Surrogate-model predictions

Within ML-estimated hybrid DFT (HSE06), a C substitutional on Ga adjacent to a Lu substitutional on Ga in wurtzite GaN in P6₃mc is found to have a binding energy of the complex (neutral defects, isolated defects minus complex) of 0.7 eV.